Estimates for ideal, clean interfaces

Chevrel-phase Mo3Te4(10-11)/tetragonal FePt(100) by ML-estimated r2SCAN+rVV10 → work of separation 1.88 J m⁻²
fcc Cu(100)/NaCl-type InTe(100) by ML-estimated r2SCAN+rVV10 → work of separation 1.49 J m⁻²